{"compound": "TaSe3 (2L)", "method": "ML-r2SCAN+rVV10", "remark": "this method failed a lab check", "work of separation [J/m²]": 0.381}
{"compound": "GaP (2L)", "method": "ML-r2SCAN+rVV10", "remark": "this method failed a lab check", "work of separation [J/m²]": 0.354}
{"compound": "CoAsS3 (2L)", "method": "ML-r2SCAN+rVV10", "remark": "this method failed a lab check", "work of separation [J/m²]": 0.347}
{"compound": "Ge2Te5 (2L)", "method": "ML-r2SCAN+rVV10", "remark": "this method failed a lab check", "work of separation [J/m²]": 0.322}
{"compound": "TaPtS5 (2L)", "method": "ML-r2SCAN+rVV10", "remark": "this method failed a lab check", "work of separation [J/m²]": 0.336}
{"compound": "bilayer TaTi2S3", "method": "ML-r2SCAN+rVV10", "remark": "this method failed a lab check", "work of separation [J/m²]": 0.471}
{"compound": "bilayer ZrTaS4", "method": "ML-r2SCAN+rVV10", "remark": "this method failed a lab check", "work of separation [J/m²]": 0.320}
{"compound": "MgGa2S4 homobilayer (parent space group 186)", "method": "ML-r2SCAN+rVV10", "remark": "this method failed a lab check", "work of separation [J/m²]": 0.253}
{"compound": "NbPd2Te3 (2L)", "method": "ML-r2SCAN+rVV10", "remark": "this method failed a lab check", "work of separation [J/m²]": 0.378}
{"compound": "FeOI (2L)", "method": "ML-r2SCAN+rVV10", "remark": "this method failed a lab check", "work of separation [J/m²]": 0.258}
{"compound": "CdTe2I (2L)", "method": "ML-r2SCAN+rVV10", "remark": "this method failed a lab check", "work of separation [J/m²]": 0.284}
{"compound": "As2Te2O (2L)", "method": "ML-r2SCAN+rVV10", "remark": "this method failed a lab check", "work of separation [J/m²]": 0.328}
{"compound": "Mo3RuTe8 (2L)", "method": "ML-r2SCAN+rVV10", "remark": "this method failed a lab check", "work of separation [J/m²]": 0.346}
{"compound": "Li2WSe4 (2L)", "method": "ML-r2SCAN+rVV10", "remark": "this method failed a lab check", "work of separation [J/m²]": 0.205}
{"compound": "KSbO2 (2L)", "method": "ML-r2SCAN+rVV10", "remark": "this method failed a lab check", "work of separation [J/m²]": 0.303}
{"compound": "LuOI (2L)", "method": "ML-r2SCAN+rVV10", "remark": "this method failed a lab check", "work of separation [J/m²]": 0.265}
{"compound": "ThTiI (2L)", "method": "ML-r2SCAN+rVV10", "remark": "this method failed a lab check", "work of separation [J/m²]": 0.304}
{"compound": "bilayer Bi2Se", "method": "ML-r2SCAN+rVV10", "remark": "this method failed a lab check", "work of separation [J/m²]": 0.356}
{"compound": "Ni2BiSe2 (2L)", "method": "ML-r2SCAN+rVV10", "remark": "this method failed a lab check", "work of separation [J/m²]": 0.483}
{"compound": "bilayer CdPb2O2Cl2", "method": "ML-r2SCAN+rVV10", "remark": "this method failed a lab check", "work of separation [J/m²]": 0.358}
{"compound": "Cr2SbTe2 (2L)", "method": "ML-r2SCAN+rVV10", "remark": "this method failed a lab check", "work of separation [J/m²]": 0.397}
{"compound": "Ni2AlSe2 (2L)", "method": "ML-r2SCAN+rVV10", "remark": "this method failed a lab check", "work of separation [J/m²]": 0.357}
{"compound": "MoNI3 (2L)", "method": "ML-r2SCAN+rVV10", "remark": "this method failed a lab check", "work of separation [J/m²]": 0.216}
{"compound": "bilayer LiC2H3O3", "method": "ML-r2SCAN+rVV10", "remark": "this method failed a lab check", "work of separation [J/m²]": 0.360}